ML-r2SCAN+rVV10 on a learned potential's paths gives migration of the cesium vacancy in Cs₄Ti₂Mn₂TeSe₇ (P4₂/mmc) (ion charge: 1, path: the easiest) a migration barrier of 0.53 eV.